Estimated by a model fitted to DFT

Compound; Functional; Remark; Work of separation [J/m²]
hexagonal Ru(10-11)/hexagonal FeSn(20-21) stack; ML-r2SCAN+rVV10; -; 3.99
Pm-3m TmIn3(100) on F-43m InSb(100); ML-r2SCAN+rVV10; this method failed a lab check: work of separation; 1.44
trigonal CaI₂(0001)/orthorhombic Rh₂O₃(100) stack; ML-r2SCAN+rVV10; -; 0.53
Mg(0001) on C-ended WC(0001) (tungsten carbide structure); ML-r2SCAN+rVV10; this method has passed no lab check, and failed one on pairs that react; 4.39
hexagonal Ti₅Si₃(10-10)/cubic LaMg₃(110) stack; ML-r2SCAN+rVV10; -; 2.7
tetragonal ThCl₄(101)/tetragonal PbTiO₃(100) stack; ML-r2SCAN+rVV10; -; 0.33
cubic Nb(111)/cubic TiIr₃(110) stack; ML-r2SCAN+rVV10; -; 6.29
hexagonal AlN(10-10)/rhombohedral MgCN₂(01-12) stack; ML-r2SCAN+rVV10; -; 1.8
C2/m Nb6C5(11-1) on I4/mcm Pt3Ge(211); ML-r2SCAN+rVV10; -; 4.02
Fm-3m PbSe(110) on Imma Zn2SnO4(100) [spinel (110)]; ML-r2SCAN+rVV10; -; 1.19
hexagonal TiSe(10-10)/cubic Li₃Sb(100) stack; ML-r2SCAN+rVV10; this method failed a lab check: work of separation; 0.57
tetragonal V₅Si₃(110)/tetragonal Mo₅Si₃(100) stack; ML-r2SCAN+rVV10; -; 4.87